| formula | theory | remark | n-SBH [eV] |
|---|---|---|---|
| YPt3 on CdZnTe2(001) | ML-r2SCAN with HSE06 band edges | this method failed a lab check | 0.59 |
| interface between ScSn2 and SiGe (110) | ML-r2SCAN with HSE06 band edges | this method failed a lab check | 0.57 |
| interface between Zr3Au and CdTe (001) | ML-r2SCAN with HSE06 band edges | this method failed a lab check | 0.31 |
| interface between Ta2B and ZnO (10-10) | ML-r2SCAN with HSE06 band edges | this method failed a lab check | -0.15 |